Within ML-r²SCAN, Te in Rh at 800 K is found to have a free energy of solute segregation to grain boundaries of -0.9 eV.